Neural-network predictions (not simulated directly)

Compound & Space group & Functional & Static dielectric constant \\
\hline
BaCuInSe3 & C2 & ML-r²SCAN and r²SCAN+rVV10 & 13.2 \\
hexagonal Ir$_{2}$MoTe$_{6}$ & P$\bar{6}$m2 & ML-r²SCAN and r²SCAN+rVV10 & 20.4 \\
Rb3YAsAuS6 & P2 & ML-r²SCAN and r²SCAN+rVV10 & 8.8 \\
monoclinic CsCu$_{2}$Te$_{6}$Y$_{3}$ & C2/m & ML-r²SCAN and r²SCAN+rVV10 & 14.7 \\
Ba2Re3O8 & P63mc & ML-r²SCAN, with HSE06's ε∞ & 12.7 \\
orthorhombic Au$_{2}$Cs$_{3}$KO & Immm & ML-PBE0 & 10.0 \\
rhombohedral NiO$_{2}$Rb$_{3}$S & R$\bar{3}$m & ML-r²SCAN+U & 7.4 \\
rhombohedral InS$_{4}$SmSr & R3m & ML-r2SCAN meta-GGA & 13.4 \\